These calculated values have been blurred a little, so none is exact.

This section concerns F migration by the vacancy mechanism in ZrN (Fm-3m, rock-salt, on N's site, paired with a vacancy of N), whose migration barrier for 3D diffusion in approximate r2SCAN meta-GGA is 2.65 eV.
In the case of K migration by the interstitial mechanism in CaF2 (Fm-3m, fluorite-type, charge +1), the migration barrier for 3D diffusion from approximate r2SCAN meta-GGA is about 1.87 eV.
For the migration barrier for 3D diffusion for diffusion of the Be_Zn-V_Zn complex in zincblende zinc selenide (doubly negative), the approximate r2SCAN meta-GGA value is about 1.16 eV.
Using approximate HSE06 hybrid DFT, we find that the migration barrier for 3D diffusion for platinum interstitial migration in diamond-cubic silicon (net charge 0) is about 0.37 eV.
The approximate r2SCAN meta-GGA migration barrier for 3D diffusion for vacancy-mediated vanadium diffusion on the gold sublattice in fcc gold is 0.9 eV.
Q: What is the approximate r2SCAN meta-GGA migration barrier Em in the [0 1 0] direction for diffusion of the Sc_Ga-V_Ga complex in β-gallium(III) oxide (triply negative) (remark: r2SCAN's barrier changed by -0.47 eV from the smaller supercell to the larger, so it may not be converged in the cell's size)? A: about 1.94 eV.
In this work, the migration barrier Em in the [0 0 1] direction for Ti migration by the interstitial mechanism in GeO2 (P42/mnm, rutile, charge +4) (remark: In r2SCAN a form with the displaced host atom further from the guest, or the host further rearranged, lies up to 0.3 eV below the lowest compact form) at the approximate r2SCAN meta-GGA level is 0.7 eV.
The approximate HSE06 hybrid DFT value of the migration energy for two-dimensional diffusion in the (0 0 1) plane for ruthenium interstitial migration in ordered zincblende InGaAs2 (singly positive, unpaired electrons: 1) (remark: The search reached its limit of time before it had tried every likely hop, so a lower path is likelier than usual) is 0.6 eV.
With approximate HSE06 hybrid DFT, the migration energy for two-dimensional diffusion in the (0 0 1) plane for arsenic interstitial migration in hexagonal lanthana (triply positive) (remark: The lowest form's or the saddle's largest moves, in the smaller cell and then in HSE06, add up to over 0.8 Å, so HSE06's value is less sure) is 2.09 eV.
Q: What is the approximate HSE06 hybrid DFT migration barrier Em in the [1 0 1] direction for antimony interstitial migration in monoclinic zirconium dioxide (net charge +5) (remark: r2SCAN's barrier changed by -0.31 eV from the smaller supercell to the larger, so it may not be converged in the cell's size)? A: 2.5 eV.
